At the ML-r2SCAN+rVV10 with HSE06 band edges level, a rhombohedral LaCuO<sub>2</sub>(01-12)/tetragonal InGaAs<sub>2</sub>(100) [zincblende (110)] stack shows a valence offset (film less substrate) of -1.55 eV.